ML estimates for possibly hypothetical materials:

With ML-DFT (r2SCAN), we obtain for Sr₃TiGeO₇ (I4mm) (at 300 K) a phonon thermal conductivity of the isotopically pure crystal of 5.6 W m⁻¹ K⁻¹. With ML-DFT (r2SCAN), we obtain for Ag₂Cu₃F₈ (C2/m) (at 300 K) a phonon thermal conductivity of the isotopically pure crystal of 1.08 W m⁻¹ K⁻¹. With ML-DFT (r2SCAN), we obtain for Sn₁₀H₄O₁₅F₆ (P1̄) (at 300 K) a phonon thermal conductivity of the isotopically pure crystal of 1.60 W m⁻¹ K⁻¹. With ML-DFT (r2SCAN), we obtain for LaGdO₂(GeN₂) (P3m1) (at 300 K) a phonon thermal conductivity of the isotopically pure crystal of 7.5 W m⁻¹ K⁻¹. With ML-r²SCAN+rVV10, we obtain for AgAlTeS (Cc) (at 300 K) a phonon thermal conductivity of the isotopically pure crystal of 1.01 W m⁻¹ K⁻¹. Calculations on Mg₂CdSe₃ (Cc) with ML-r²SCAN+rVV10 yield an isotope-pure κph at T = 300 K, averaged over directions (BTE, r2SCAN) of 5.6 W m⁻¹ K⁻¹. With ML-DFT (r2SCAN), we obtain for ScGaTeO₆ (P1̄) (at 300 K) a phonon thermal conductivity of the isotopically pure crystal of 10.0 W m⁻¹ K⁻¹. With ML-r²SCAN+rVV10, we obtain for CdGaSbTe (Pmn2₁) (at 300 K) a phonon thermal conductivity of the isotopically pure crystal of 5.5 W m⁻¹ K⁻¹. Calculations on IrAsO₄ (I4₁md) (at 300 K) with ML-DFT (r2SCAN) yield a phonon thermal conductivity of the isotopically pure crystal of 16.1 W m⁻¹ K⁻¹. With ML-DFT (r2SCAN), we obtain for IrScSe₃ (Pnma) (temperature: 300) an isotope-pure κph at T = 300 K, averaged over directions (BTE, r2SCAN) of 5.4 W m⁻¹ K⁻¹. With ML-DFT (r2SCAN), we obtain for CsKU₂Sb₂O₁₂ (Pmm2) (temperature: 300) an isotope-pure κph at T = 300 K, averaged over directions (BTE, r2SCAN) of 1.48 W m⁻¹ K⁻¹. Calculations on Cs₂Cd₄ZnSnSe₈ (C2/c) (temperature: 300) with ML-r²SCAN+rVV10 yield an isotope-pure κph at T = 300 K, averaged over directions (BTE, r2SCAN) of 0.36 W m⁻¹ K⁻¹. With ML-DFT (r2SCAN), we obtain for Gd3TiZnBrO7 (P1) (at 300 K) a phonon thermal conductivity of the isotopically pure crystal of 2.46 W m⁻¹ K⁻¹. Calculations on Cs₃Lu₂Cl₉ (R3̄c) (at 300 K) with ML-r²SCAN+rVV10 yield a phonon thermal conductivity of the isotopically pure crystal of 0.48 W m⁻¹ K⁻¹. Calculations on ZnNiF₄ (P2₁/c) (at 300 K) with ML-r²SCAN+U yield a phonon thermal conductivity of the isotopically pure crystal of 8.0 W m⁻¹ K⁻¹. Calculations on CuAs2F8 (C2/m) (at 300 K) with ML-r²SCAN+U yield a phonon thermal conductivity of the isotopically pure crystal of 1.16 W m⁻¹ K⁻¹.